Calculated results with some random noise added

| Compound | Symmetry | System | Theory | Remark | Binding energy of the complex for (Sr_Hf-Y_Hf)⁺ from Sr_Hf⁺ + Y_Hf⁰ (isolated defects minus complex) [eV] |
|---|---|---|---|---|---|
| orthorhombic Hf1 O2 | Pca2₁ | complex of a substitutional Sr impurity at the Hf site and a substitutional Y impurity at the Hf site (SrHf–YHf) | approximate hybrid DFT (HSE06) | the host may rearrange around Sr_Hf–Y_Hf(+1); the host may rearrange around Sr_Hf(+1) | 0.82 |